Machine-learning estimates, not calculations

{"compound": "C", "space_group": "Fd-3m", "system": "nearest-neighbour configuration of Pt on the C sublattice and one N atom in place of a host C atom", "method": "ML-predicted HSE06", "Fermi-level-dependent binding energy at the valence band's top [eV]": 0.65}
{"compound": "α-Al2O3", "space_group": "R-3c", "system": "complex of Ca on the Al site and Sr at an Al site", "method": "estimated HSE06", "remark": "shallow levels aren't counted", "location of ε(+1/0) above the valence band edge [eV]": 0.85}
{"compound": "bulk hexagonal BN", "system": "Ca on the B sublattice with the Be interstitial as its nearest neighbour", "method": "estimated HSE06", "binding energy with the Fermi level at the conduction band's bottom [eV]": 1.23}
{"compound": "hexagonal La2O3", "space_group": "P-3m1", "system": "F_O-Cl_i complex", "method": "estimated HSE06", "remark": "shallow levels aren't counted", "transition level above valence band (+2/0) [eV]": 2.33}
{"compound": "GeO2", "system": "interstitial W atom, q = +3, α-quartz", "method": "estimated r2SCAN", "hopping barrier for long-range diffusion [eV]": 1.48}
{"compound": "wurtzite ZnO", "system": "C on O's site next to La on Zn's site", "method": "ML-predicted HSE06", "neutral-state association energy [eV]": 1.26}
{"compound": "4H-SiC", "system": "aluminum at a carbon site next to a chlorine atom at an interstitial site", "method": "ML-predicted HSE06", "energy released by the reaction Al_C(-1) + Cl_i(+1) → Al_C–Cl_i(0) [eV]": 1.25}
{"compound": "cubic Y2O3", "system": "B_Y-Ga_Y pair", "method": "ML-HSE06", "association energy for B_Y(+1) + Ga_Y(+1) → B_Y–Ga_Y(+2) [eV]": 0.89}
{"compound": "hafnon, HfSiO4", "system": "Mo_i with charge +1", "method": "ML-HSE06", "migration barrier [eV]": 0.93}
{"compound": "polar orthorhombic HfO2", "system": "W at a Hf site beside a Ta_Hf substitution", "method": "surrogate HSE06", "remark": "shallow levels aren't counted", "thermodynamic -1/-3 level above the valence band [eV]": 5.05}
{"compound": "CdTe", "space_group": "F-43m", "system": "C atom at an interstitial site carrying total charge -2, zinc-blende", "method": "ML-predicted r2SCAN", "migration barrier [eV]": 0.86}
{"compound": "wurtzite GaN", "system": "complex of a single C atom replacing Ga and the Ta_Ga substitutional defect at nearest-neighbour separation", "method": "ML-HSE06", "remark": "shallow levels aren't counted", "+3/+2 level, VBM-referenced [eV]": 2.15}